Estimated by a model fitted to DFT

estimated r2SCAN+rVV10 gives a bcc Mo (100)/ε-GaSe (0001) stack (remark: this method failed a lab check: work of separation) a work of separation (WoS) of 1.6 J/m2.
estimated r2SCAN+rVV10 gives the Ga-ended 211 MAX-type Ti$_2$GaC (0001)/Ag (001) interface (remark: this method has passed no lab check, and failed one on pairs that react) an interfacial cleavage energy of 2.1 J/m2.
estimated r2SCAN+rVV10 predicts that a tetragonal SrGa$_4$ (112)/trigonal Ti$_3$O (0001) stack has a work of separation (WoS) of 2.8 J/m2.
estimated r2SCAN+rVV10 predicts that a tetragonal Ni$_3$P (101)/hexagonal Ti (0001) stack has a work of separation (WoS) of 4.8 J/m2.
estimated r2SCAN+rVV10 predicts that R-3m Ti8C5(0001) on R-3m Pt2Te3(0001) has a work of separation (WoS) of 2.6 J/m2.
estimated r2SCAN+rVV10 gives a tetragonal Y$_2$BiO$_2$ (101)/hexagonal Sc$_5$Ge$_3$ (0001) stack a work of separation (WoS) of 2.2 J/m2.
estimated r2SCAN+rVV10 predicts that a hexagonal NbB$_2$ (10$\bar{1}$1)/tetragonal TaAs (101) stack has a work of separation (WoS) of 2.3 J/m2.
estimated r2SCAN+rVV10 predicts that a bcc V (111)/tetragonal PbF$_4$ (001) stack (remark: this method failed a lab check: work of separation) has a work of separation (WoS) of 6.9 J/m2.